# Approximate values from a learned model for real and hypothetical materials (not calculations)

amorphous Zr51Co31Ta12Ti6 oxide / ML-r2SCAN+rVV10 (remark: a learned potential made the glass) / density: 5.87 g/cm³
melt-quenched amorphous Ta0.85Si0.15O2.425 / ML-r2SCAN+rVV10 (remark: a learned potential made the glass) / density: 6.69 g/cm³
melt-quenched amorphous Si0.61Sn0.39O2 / ML-r2SCAN+rVV10 (remark: a learned potential made the glass) / density: 3.71 g/cm³
melt-quenched amorphous Ge63Se21Si11Te5 / ML-r2SCAN+rVV10 (remark: a learned potential made the glass) / density: 4.80 g/cm³
melt-quenched amorphous Si0.96Al0.04OxNy (N/(N+O) = 0.2) / ML-r2SCAN+rVV10 (remark: a learned potential made the glass) / density: 2.43 g/cm³
melt-quenched amorphous Al0.47La0.31Sc0.22O1.5 / ML-r2SCAN+rVV10 (remark: a learned potential made the glass) / density: 4.50 g/cm³
amorphous Fe43B50Si7 / ML-r2SCAN (remark: a learned potential made the glass) / density: 6.21 g/cm³
amorphous Ge39Sb15Se46 / ML-r2SCAN+rVV10 (remark: a learned potential made the glass) / density: 4.98 g/cm³